A machine-learned model estimated all of the following values to approximate the stated functional; they are not calculations or measurements. Some random noise has been added.

Question: For a complex of substitutional S on the O site and H at a site normally held by O at nearest-neighbour separation in rock-salt MgO, what is the neutral-pair binding energy in ML-estimated HSE06? Answer: about 0.42 eV.
For the first-neighbour pair formed by a vacancy left by a missing Ge atom and an interstitial vanadium atom in SiGe, ordered as zinc blende (the real alloy is random), we find the ML-estimated HSE06 neutral-pair binding energy to be 2.7 eV.
The entry for the H-on-Si substitution immediately neighbouring Au at an interstitial site in SiGe (F-43m) records the ML-estimated HSE06 binding energy (drop in energy from two distant neutral defects to one neutral pair) as about 3.1 eV.
For Se on the Si sublattice sitting between the TiCu2Al film and the Si(110) surface (remark: an idealized interface), the ML-estimated r2SCAN segregation energy (dopant energy at the best interface site minus that inside the semiconductor) is -2.5 eV.
For the interstitial-to-cluster binding energy of an extra Ni atom between lattice sites added to a monovacancy with one C substituted in its first shell in silicon (remark: all defects neutral), ML-estimated HSE06 yields 3.9 eV.
The value we adopt for the ML-estimated HSE06 binding energy (cost of moving the two defects far apart, all species neutral) of Re on the Ge sublattice adjacent to Be at a site normally held by Ge in SiGe, ordered as zinc blende (the real alloy is random) is 0.45 eV.
ML-estimated HSE06 puts the binding energy (neutral pair relative to its separate neutral parts, positive if bound) for the Pt_i defect with one Ni atom in place of a host Si atom as its nearest neighbour in Si at about 1.44 eV.
The work of separation after relaxation for B-ended ZrB2(0001) (aluminium diboride structure) covered first with S at a coverage of 0.57 ML and then with La(111) (remark: not checked against measurements), according to ML-estimated r2SCAN, is about 3.4 J/m².
Estimated complex binding energy (sum of the two neutral formation energies minus that of the neutral pair) for a single Na interstitial and substitutional Cr on the Si site in adjacent positions in the silicon lattice (ML-estimated HSE06): 1.74 eV.
